Surrogate-model predictions for known or invented materials (not first-principles results).

With an ML model of a dielectric-dependent hybrid + spin-orbit coupling, we obtain for the junction between lanthanum scandate and PbZr₀.₇₅Sn₀.₂₅O₃ (substrate: BaTiO₃(001)) (remark: this method failed a lab check) a VBO (LaScO₃ relative to PbZr₀.₇₅Sn₀.₂₅O₃) of -0.6 eV.
Calculations on Cs₃Ti₉Au₁₆N₈ (I4mm, no. 107) with ML-DFT-r2SCAN yield a plasma energy ħω_p of 2.8 eV.
Calculations on Sm8Zr3Ti5O28 (P1) with ML-r2SCANh (remark: without LO-TO splitting) yield a highest phonon wavenumber at q = 0 (without LO–TO splitting) of 799 1/cm.
Calculations on Ag₇BiSe₆ (Amm2, no. 38) with ML-r2SCAN+rVV10 yield a shear modulus μ of 11 GPa.
With ML-DFT-r2SCAN, we obtain for ordered Ba₁.₅Ca₀.₅Sn (Ibam, no. 72) (temperature: 300) an isotope-pure κ_ph at room temperature, averaged over directions (BTE, r2SCAN) of 0.9 W/mK.
Calculations on C₇H₆IN₅Zn (P4nc, no. 104) with ML-r2SCAN+rVV10 yield a hole effective mass m_h* of 6 m₀.
With ML-DFT-r2SCAN, we obtain for Sr₄Ca₇MgCr₄N₁₆ (Pmn2₁, no. 31) a high-frequency dielectric constant ε_∞ of 5.7.
With ML-HSE06 + spin-orbit coupling, we obtain for the junction between Ge₀.₈₇₅Sn₀.₁₂₅ and Si₀.₇₁₈₇₅Ge₀.₂₈₁₂₅ (substrate: Ge(001)) (remark: this method failed a lab check) a VBO (Ge₀.₈₇₅Sn₀.₁₂₅ relative to Si₀.₇₁₈₇₅Ge₀.₂₈₁₂₅) of 0.6 eV.